# Machine-learning estimates for real and hypothetical materials (not simulated directly)

* Y₈CoAu₂ (#12): ML-r2SCAN shear modulus 26.2 GPa
* (SnO₂)₀.₆₇₅(In₂O₃)₀.₂₂₅(Al₂O₃)₀.₀₉₉ glass: ML-r2SCAN+rVV10 (remark: a learned potential made the glass) formation energy -1.96 eV/atom
* RbSnSeCl (#14), (10-1) facet: ML-r2SCAN+rVV10 surface energy 0.24 J/m²
* (SnO₂)₀.₆₂₆(MgO)₀.₂₀₉(Ga₂O₃)₀.₀₉₉(ZnO)₀.₀₆₆ glass: ML-r2SCAN (remark: a learned potential made the glass) static dielectric constant 13.6
* K₄Mn₃ZnI₈F₄ (#4): ML-r2SCAN+U+rVV10 formation energy -1.73 eV per atom
* Y₂TaB₆ (#191), (11-23) facet: ML-r2SCAN work function 3.37 eV
* C₁₅H₈ClNCu₂ (#2): ML-r2SCAN+rVV10 hole mass 8.0 m_e
* crystalline IrNi/amorphous silica: ML-r2SCAN (remark: a learned potential made the glass; this method failed a lab check) effective work function 4.96 eV
* MgInP₂S₆ (#163): ML-HSE06+D3 formation energy -0.64 eV per atom
* Na₂SrF₅ (#14): ML-r2SCAN+U and HSE06 static dielectric constant 8.3
* Ca₅Al₂Sb₆ (#55), (201) facet: ML-r2SCAN ionization energy 3.99 eV
* Rh₅Ge₂As (#55): ML-r2SCAN (remark: without LO-TO splitting) highest zone-center phonon 294 cm⁻¹
* HfRh₃ on a 6H-SiC(0001) substrate: ML-r2SCAN interface energy 0.90 J/m²
* Rb₃NbS₄ (#62): ML-r2SCAN and r2SCAN+rVV10 electronic permittivity 3.61
* Sr₂La₂Te₂PbO₁₃ (#1), (110) facet, from the bulk band edges: ML-HSE06 ionization energy 6.24 eV
* Ba7Bi8O24 (Pm-3m), (110) surface: ML-r2SCAN work function 4.88 eV
* rhodium(III) oxide(II), Ga replacing O (GaO), defect formation energy minimized over growth conditions: ML-r2SCAN with HSE06 band edges (remark: further charges may be stable) formation energy with Fermi level in mid gap 3.99 eV
* Fm-3m GeTe(110) on Pm-3m BaSnO3(110): ML-r2SCAN+rVV10 (remark: this method failed a lab check) work of separation 1.06 J/m²
* YPaO₄ (#141): ML-HSE06 estimated band gap 4.50 eV
* CsCaZr₆I₁₄ (#64): ML-r2SCAN+rVV10 electron effective mass 3.6 electron masses
* junction between β-Ga₂O₃ and β-Al₁.₂₅In₀.₅Ga₀.₂₅O₃, coherently strained to (−201)-oriented β-AlGaO₃: an ML model of a dielectric-dependent hybrid+SOC (remark: this method failed a lab check) electron barrier from the first layer into the second 0.54 eV
* Al₀.₆₈Si₀.₃₂O₀.₈₃N₀.₅₅ glass: ML-r2SCAN (remark: a learned potential made the glass) estimated gap with tail states 3.21 eV
* P63/mcm Zr5Si3(10-10) on F-43m AlP(110): ML-r2SCAN+rVV10 with HSE06 band edges (remark: this method failed a lab check) electron barrier 0.64 eV
* junction between InAs₀.₅P₀.₃₇₅Sb₀.₁₂₅ and Al₀.₁₈₇₅Ga₀.₈₁₂₅As, coherently strained to (001)-oriented GaAs₀.₁₈₇₅P₀.₈₁₂₅: ML-HSE06+SOC (remark: this method failed a lab check) electron barrier from the first layer into the second 0.82 eV